Estimates, from a fitted model

# ML-estimated highest phonon frequency [meV]; ML-estimated polycrystalline bulk modulus [gigapascals]; ML-estimated volume per atom [Å³]; ML-estimated formation enthalpy [eV/atom]; ML-estimated Young modulus [GPa]
Lu₂Mn₂Te₇: 23.5 35.9 28.8 -0.8 45.6
Nd₂(CO₂)₃: 199 84 12.88 -2.4 90
Nb₄NiSe₈: 38.2 78 19.82 -0.9 110
LuMgS₃ (P6₃cm, No. 185): 46.4 70 21.9 -1.9 81
BiNi₂O₂(VO₄): 107 96 12.11 -1.7 121
Mg₂As₁.₄₁P₀.₅₉O₇: 141 108 11.49 -2.4 144
Ca₂Si₃Hg₁₂Pt₂O₂₄: 111 106 14.08 -1.3 70
Ge₀.₉₄₈Al₀.₀₆₄S₀.₇₅O₁.₂₅H₀.₀₁₈: 118 33.3 18.30 -1.4 52